Compound, Method, Remark, Electron barrier [eV]
GeS monolayer supported on In(001), ML-r2SCAN+rVV10 with HSE06 band edges, this method failed a lab check, 0.85
monolayer arsenene on Y(0001), ML-r2SCAN+rVV10 with HSE06 band edges, this method failed a lab check, 1.11
monolayer SnSe on IrO2(110), ML-r2SCAN+rVV10 with HSE06 band edges, this method failed a lab check, 0.90
MoSSe monolayer (S side down) supported on Sn(100), ML-r2SCAN+rVV10 with HSE06 band edges, this method failed a lab check, 0.35
SnS2 monolayer supported on Bi(01-12), ML-r2SCAN+rVV10 with HSE06 band edges, this method failed a lab check, 0.22
Bi2Se3 monolayer supported on TaN(100), ML-r2SCAN+rVV10 with HSE06 band edges, this method failed a lab check, -0.76
monolayer h-BN on TiN(100), ML-r2SCAN+rVV10 with HSE06 band edges, this method failed a lab check, 1.30
ZrNCl monolayer supported on As(0001), ML-r2SCAN+rVV10 with HSE06 band edges, this method failed a lab check, 0.25
SnS monolayer supported on Ta2Se, ML-r2SCAN+rVV10 with HSE06 band edges, this method failed a lab check, 0.86
monolayer SnSe on Ni(110), ML-r2SCAN+rVV10 with HSE06 band edges, this method failed a lab check, 0.59
monolayer GaTe on Ni(100), ML-r2SCAN+rVV10 with HSE06 band edges, this method failed a lab check, 0.76
PbI2 monolayer supported on Cd(10-10), ML-r2SCAN+rVV10 with HSE06 band edges, this method failed a lab check, -0.17